Estimated by a model fitted to DFT

4H-CSi, Fe_Si-Be_i associate by surrogate hybrid DFT (HSE06) (remark: shallow levels aren't counted) => E(2+/+) - E_VBM 0.16 eV
GaN, C_i-F_i associate by ML-hybrid DFT (HSE06) (remark: shallow levels aren't counted) => E(2+/+) - E_VBM 0.21 eV